Surrogate-model predictions:

ML-r²SCAN run on Nb₃Au₂/Ge (110) stack finished: interface energy = 0.54 J/m²